Learned estimates of DFT results for known or invented materials (not calculations)

According to ML-r²SCAN+rVV10, C4HClN2S2 [#14] has a hole effective mass of 3.8 m₀. According to ML-r2SCAN, TlYW2O8 [I-4] has a hole effective mass of 1.72 m₀. At the ML-r²SCAN+U level, CsRa2CuOs2O12 [#2] shows a hole effective mass of 14.8 m₀. According to ML-r²SCAN+rVV10, Cs2NaPt3IrTe6 [#166] has a hole effective mass of 1.10 m₀. At the ML-r2SCAN level, Li4HfS4 [#203] shows a hole effective mass of 2.12 m₀. At the ML-r2SCAN level, Zn3Si5C2N6 [#217] shows a hole effective mass of 1.79 m₀. At the ML-r2SCAN level, LaInS3 [#54] shows a hole effective mass of 1.08 m₀. According to ML-r²SCAN+rVV10, KPuHCl6 [#1] has a hole effective mass of 10.7 m₀. At the ML-r²SCAN+rVV10 level, GaAl3N4 [#156] shows a hole effective mass of 1.77 m₀. At the ML-r²SCAN+rVV10 level, Ra4Ba4PtHf7O24 [#215] shows a hole effective mass of 3.19 m₀. At the ML-r²SCAN+rVV10 level, Bi4MnO7 [#12] shows a hole effective mass of 4.3 m₀. At the ML-r2SCAN level, RbBiNb4O12 [#146] shows a hole effective mass of 5.2 m₀. At the ML-r2SCAN level, Ra3MgNb2O9 [#164] shows a hole effective mass of 2.34 m₀. At the ML-r²SCAN+rVV10 level, C12H14CoN4O6 [#2] shows a hole effective mass of 21.7 m₀. According to ML-r2SCAN, NaBaInTeO6 [#188] has a hole effective mass of 5.0 m₀. According to ML-r²SCAN+U, Ti2Ru4Se9O3 [#58] has a hole effective mass of 1.21 m₀. At the ML-r²SCAN+rVV10 level, RbPrSiSe4 [P21] shows a hole effective mass of 0.97 m₀. At the ML-r²SCAN+U+rVV10 level, Fr2BiCuCl6 [#225] shows a hole effective mass of 0.61 m₀. According to ML-r²SCAN+rVV10, Al2SiTe [#33] has a hole effective mass of 0.54 m₀. According to ML-HSE06 with spin-orbit coupling where it matters, averaged at 300 K, over all directions, Al3BN4 [Cm] has a ⟨mh*⟩ (HSE06) of 1.43 m₀. At the ML-r2SCAN level, BaCu2CdF8 [#97] shows a hole effective mass of 24.3 m₀. At the ML-r²SCAN+rVV10 level, KMgBeBr5 [Amm2] shows a hole effective mass of 2.76 m₀. According to ML-r²SCAN+rVV10, C6H20CuN4O6 [#2] has a hole effective mass of 25.5 m₀. According to ML-r2SCAN, CaTi(BO3)2 [#148] has a hole effective mass of 2.53 m₀.